Surrogate-model predictions

Within surrogate HSE06, In occupying one Zr site directly beside an interstitial Ni atom in monoclinic ZrO2 is found to have a binding energy (positive if they attract) (In_Zr(-1) + Ni_i(+1) → In_Zr–Ni_i(0)) of 0.53 eV.
Within surrogate r2SCAN, interstitial P atoms carrying total charge +1 in 3C-SiC is found to have a migration barrier of 1.86 eV.
P substituting for Se directly beside the P-on-Se substitution in 2H-WSe2 was studied in ML-predicted HSE06 (remark: shallow levels aren't counted), where its transition level above valence band (-1/-2) equals 0.53 eV.
Within ML-predicted HSE06, a complex of substitutional Ge on the La sublattice and Li substituting for La in hexagonal La2O3 is found to have a defect-pair binding energy for Ge_La(-1) + Li_La(-2) → Ge_La–Li_La(-3) of 0.16 eV.
S on the O sublattice paired with a single F atom replacing O at nearest-neighbour distance in bixbyite In2O3 was studied in ML-estimated HSE06 (remark: shallow levels aren't counted), where its transition level above valence band (+7/+5) equals 0.46 eV.
Diffusing Zn interstitials carrying total charge 0 in Al2O3 (space group R-3c) (corundum) was studied in surrogate HSE06, where its energy barrier for diffusion (excluding formation) equals 1.42 eV.
Within surrogate HSE06, a Cr_i interstitial paired with a Ni atom at an interstitial site in wurtzite ZnO is found to have a binding energy, neutral complex from neutral partners of 0.44 eV.
Be occupying one Ga site adjacent to Cu at a site normally held by Ga in wurtzite GaN was studied in estimated HSE06, where its binding energy of the -2 complex equals -0.19 eV.
Within ML-estimated HSE06, the nearest-neighbour configuration of the C interstitial and the P-on-Si substitution in β-Si3N4 (space group P63/m) (remark: shallow levels aren't counted) is found to have a ε(-1/-3) referenced to the valence band edge of 4.81 eV.
F substituting for O paired with interstitial Li in monoclinic HfO2 (space group P21/c) was studied in estimated HSE06, where its binding energy in the neutral charge state equals 0.73 eV.
A nearest-neighbor pair of substitutional sulfur on the oxygen sublattice and substitutional beryllium on the germanium sublattice in α-quartz GeO2 (space group P3121) was studied in surrogate HSE06 (remark: shallow levels aren't counted), where its energy of the +3/+2 transition below the conduction band bottom equals 4.66 eV.
Within surrogate HSE06, the N_i-Na_i complex in zinc-blende SiGe (an ordered alloy) is found to have a binding energy, neutral complex from neutral partners of 1.44 eV.
Within ML-estimated HSE06, In on Ga's site next to interstitial F in zinc-blende GaAs (space group F-43m) is found to have a binding energy (positive if they attract) (In_Ga(0) + F_i(+1) → In_Ga–F_i(+1)) of -0.07 eV.
Sr atom at an interstitial site [+2] in α-quartz SiO2 was studied in surrogate r2SCAN, where its migration barrier equals 0.36 eV.
The Zn_Mo-V_Mo complex in bulk 2H-MoS2 was studied in ML-estimated HSE06, where its energy lowering upon pairing, Zn_Mo(-1) + v_Mo(-1) → Zn_Mo–v_Mo(-2) equals 1.18 eV.
Within estimated HSE06, the first-neighbour pair formed by substitutional Mg on the Sn site and an extra H atom between lattice sites in rutile SnO2 (space group P42/mnm) is found to have a binding energy of the neutral pair of 2.97 eV.
Within estimated HSE06, Hf occupying one Be site as a nearest neighbour of substitutional Li on the Be site in wurtzite BeO is found to have a Fermi-level-dependent binding energy at mid-gap of 1.34 eV.
Within estimated HSE06, the B_Si substitutional defect and one C atom in place of a host O atom side by side in zircon-type HfSiO4 is found to have an energy gain upon B_Si(-1) + C_O(+4) → B_Si–C_O(+3) of 4.6 eV.
A vanadium interstitial defect next to substitutional Bi in diamond cubic Si (space group Fd-3m) was studied in surrogate HSE06 (remark: shallow levels aren't counted), where its (+1/0) thermodynamic transition level below the conduction band edge equals 0.33 eV.
W on the Hf site beside a Sc_Zr substitution in HfZrO4 (space group Pc) (an ordered alloy) was studied in ML-predicted HSE06, where its energy lowering upon pairing, Sc_Zr(-1) + W_Hf(+2) → Sc_Zr–W_Hf(+1) equals 0.48 eV.
Within surrogate HSE06, the nearest-neighbour pair of a single Ni interstitial and Te at a site normally held by P in zinc-blende GaP (remark: shallow levels aren't counted) is found to have a position of the +2/+1 level above the VBM of 0.09 eV.
Within ML-predicted HSE06, a phosphorus atom occupying an oxygen site beside a germanium atom occupying a strontium site in tetragonal SrTiO3 is found to have a binding energy, neutral complex from neutral partners of 1.36 eV.
O-site Ga with an adjacent O vacancy in charge state +1 in anatase TiO2 was studied in ML-predicted r2SCAN, where its migration barrier equals 2.43 eV.
Within ML-predicted HSE06, a nearest-neighbor pair of a K interstitial and a vacancy on the Ga site in crystalline InGaZnO4, with Ga and Zn ordered in rows is found to have a complex binding energy with E_F at the conduction band's bottom of 2.45 eV.